Surrogate-model predictions for real and hypothetical materials

Na₂AgMnF₈ (Cmmm, No. 65)
functional: ML-r²SCAN+U
Weiss temperature θ_W: -47 K

Hf₈InAg₃Ir₂Au₃ (R3m, No. 160)
functional: ML-DFT (r2SCAN)
SOC-corrected formation energy: -0.50 eV per atom

Pd(111) deposited on C-ended tungsten carbide-structured MoC(0001)
functional: ML-r²SCAN+rVV10
interfacial spacing d: 1.53 Å

pyrite-type OsSe₂
functional: ML-DFT (r2SCAN)
dip reflectivity R_dip: 39.2 %

Na₃Tl₃AlO₈ (Pc, No. 7)
functional: ML-DFT (r2SCAN)
cohesive energy per atom with spin-orbit coupling (SOC): 3.70 eV per atom

Ca₂Ga(CN₂)₂N (P3, No. 143)
functional: ML-DFT (r2SCAN)
B/G ratio: 2.69

MgSbNi₁₀ (Pmmm, No. 47)
functional: ML-DFT (r2SCAN)
resistivity–mean free path product along the worst axis: 15.1 ×10⁻¹⁶ Ω m²

K(110) on Hf-ended SrHfO3(010) (orthorhombic perovskite structure)
functional: ML-r²SCAN+rVV10
remark: this method failed a lab check
contact angle (CA): 0 °